Task: estimate the ML-r²SCAN result for Sc5Ge2Sb (I4/mcm).
Answer: estimated band gap with spin-orbit coupling 0.00 eV